Machine-learning estimates for materials that may not exist (not first-principles results)

LaAlO3(10−14) (rhombohedral perovskite type)/V(110) interface | ML-r2SCAN+rVV10 with HSE06 band edges | electron barrier height 1.05 eV
Pd(111) on TiO2-ended SrTiO3(001) (cubic perovskite structure) | ML-r2SCAN+rVV10 with HSE06 band edges | electron barrier height 0.79 eV
SiC(11−20) (4H structure)/Ni(111) interface | ML-r2SCAN+rVV10 with HSE06 band edges | electron barrier height 1.60 eV
Rh(111) on LaScO3(100) (orthorhombic perovskite structure) | ML-r2SCAN+rVV10 with HSE06 band edges | electron barrier height 2.76 eV
Bi(0001) on LaAlO3(10−14) (rhombohedral perovskite structure) | ML-r2SCAN+rVV10 with HSE06 band edges | electron barrier height 1.85 eV
LaInO3(010) (orthorhombic perovskite type)/CuZn(110) interface | ML-r2SCAN+rVV10 with HSE06 band edges | electron barrier height 1.89 eV
WO3(−101) (monoclinic tungsten trioxide type)/Pd(111) interface | ML-r2SCAN+rVV10 with HSE06 band edges | electron barrier height 0.11 eV
Cu(111) on LiNbO3(11−20) (lithium niobate structure) | ML-r2SCAN+rVV10 with HSE06 band edges | electron barrier height 0.84 eV
PbF2(110) (fluorite type)/Pt3Sn(111) interface | ML-r2SCAN+rVV10 with HSE06 band edges | electron barrier height 2.92 eV
LaInO3(100) (orthorhombic perovskite type)/NiAl(110) interface | ML-r2SCAN+rVV10 with HSE06 band edges | electron barrier height 1.23 eV
Bi2O3(010) (bismite type)/Ni(001) interface | ML-r2SCAN+rVV10 with HSE06 band edges | electron barrier height 1.26 eV
GeO2(100) (rutile structure)/Cr(110) interface | ML-r2SCAN+rVV10 with HSE06 band edges | electron barrier height 0.19 eV